Compound & Space group & Functional & Incompressibility [GPa] \\
\hline
TlSb & P4/nmm & ML-r²SCAN+rVV10 & 30 \\